# ML estimates for real and hypothetical materials (not simulated directly)

Formula & Symmetry & Functional & Interband imaginary permittivity ε″ at 1 eV \\
\hline
Lu$_2$Ni$_3$Ge$_5$ & Ibam & ML-r2SCAN meta-GGA & 37.0 \\
ZrPt$_5$Al$_4$ & P4/mmm & ML-r2SCAN meta-GGA & 27.0 \\
La$_6$Y$_4$Fe$_3$Co$_2$Ge$_{15}$ & Fmmm & ML-r2SCAN meta-GGA & 26.8 \\
In$_2$Zr$_4$Ta$_3$Ge & P4/mbm & ML-r2SCAN meta-GGA & 33.8 \\
La$_3$Pd$_4$Si$_2$ & C2/m & ML-r2SCAN meta-GGA & 38.6 \\
Sc8Hf & I4/mmm & ML-r2SCAN meta-GGA & 30.2 \\
Ca$_2$Rh$_3$AuZn$_4$ & P$\bar{4}$m2 & ML-r2SCAN meta-GGA & 40.6 \\
Co$_2$PdZn$_8$ & Immm & ML-r2SCAN meta-GGA & 39.6 \\
Mg$_3$Sc$_{29}$Ni$_7$Ir$_4$ & C2/m & ML-r2SCAN meta-GGA & 32.4 \\
B2 ErAu & - & ML-r2SCAN meta-GGA & 23.8 \\
Ca$_2$PdPt$_2$ & P4/mmm & ML-r2SCAN meta-GGA & 27.3 \\
Hg5IrSn2 & Pbam & ML-r2SCAN meta-GGA & 43.5 \\